# Estimates from a network trained on simulations for possibly hypothetical materials

Compound & Symmetry & Method & Valence band maximum below the vacuum level [eV] \\
\hline
ZrGeO$_3$(0001) slab & R$\bar{3}$ & ML-r²SCAN & 5.8 \\
Sb$_2$C$_5$F$_{11}$(20$\bar{1}$) slab & C2/c & ML-r2SCAN+rVV10 & 7.0 \\